# Values estimated by a neural network (not simulated directly)

[ML-HSE06] Li3MnO3 in P4_2/mnm, tetragonal: estimated band gap = 3.91 eV
[ML-DD-RSH-CAM] NdYSc2O6 in Cc, monoclinic (remark: 4f levels left out): estimated band gap = 7.28 eV
[ML-GW (G0W0@r²SCAN)] La3BiN in P6_3/mmc, hexagonal: estimated band gap = 0.35 eV
[ML-evGW0] LaBiO2Te in I4mm, tetragonal: estimated band gap = 1.58 eV
[ML-HSE06] In2Si2O5S2 in I4/mmm, tetragonal: estimated band gap = 2.90 eV
[ML-HSE06] zinc tellurite in P2_1/c, monoclinic: estimated band gap = 4.87 eV
[ML-HSE06] K2CeYS4 in P2/m, monoclinic: estimated band gap = 2.80 eV
[ML-HSE06] NiRhSe4 in Pca2_1, orthorhombic: estimated band gap = 0.00 eV
[ML-HSE06] Ba12Lu5Bi9O42 in I4/m, tetragonal: estimated band gap = 2.09 eV
[ML-G0W0 with spin-orbit coupling] Cs7Mo3O13 in P-1, triclinic: estimated band gap = 4.41 eV
[ML-HSE06] CuVF5 in C2/c, monoclinic: estimated band gap = 2.91 eV
[ML-HSE06] La2Pd2Se in R-3m: estimated band gap = 0.00 eV
[ML-HSE06] Y2SiTe4 in R-3m, rhombohedral: estimated band gap = 1.32 eV
[ML-HSE06] Tl3In2O5(OH)5 in Pmmn, orthorhombic: estimated band gap = 1.89 eV
[ML-HSE06] VSeS in P-3m1, trigonal: estimated band gap = 0.21 eV
[ML-HSE06] GdNa4CuO2Se in P4/mmm, tetragonal: estimated band gap = 1.37 eV